| compound | symmetry | functional | result |
|---|---|---|---|
| BaAg2GeSe4 | C2221 | ML-r2SCAN+rVV10 | Young's modulus 42.3 GPa |
| Ca2MnAl2Si3O12(OH) | P21/m | ML-r2SCAN+U | minimum lattice thermal conductivity 1.91 W/(m K) |